{"compound": "CsBaSrLaMg8Al8N16", "space_group": "I-4", "method": "ML-DD-r2SCANH with spin-orbit coupling", "predicted band gap [eV]": 4.08}